{"compound": "Y2NiGeO6", "space_group": "P21/c", "method": "ML-HSE06", "static k value": 16}